Compound & Method & Remark & Schottky barrier to the conduction band [eV] \\
\hline
monolayer HfS2 on Co(10-10) & ML-r²SCAN+rVV10 with HSE06 band edges & this method failed a lab check & 0.4 \\